Estimated by a model fitted to DFT

crystal, space group, system, method, result
monoclinic hafnium dioxide, P21/c, complex formed by Sn replacing Hf and the N interstitial (Sn_Hf–N_i), surrogate hybrid DFT (HSE06), binding energy Eb (isolated defects minus complex) for Fermi level at the host's own trapped hole's level 0.5 eV
4H-carborundum, P63mc, complex formed by Al replacing Si and Cl replacing C (Al_Si–Cl_C), surrogate hybrid DFT (HSE06), binding energy Eb (isolated defects minus complex) for neutral defects 3.68 eV